# Predictions of a model fitted to DFT for known or invented materials

When hexagonal Pd₈SnCaB₂ in P6/mmm is calculated with ML-r2SCAN, the plasma energy is 3.97 eV.

When orthorhombic Ge₂Se₅O₆ in Cmmm is calculated with ML-r2SCAN+rVV10, the shear elastic modulus is 16.1 GPa.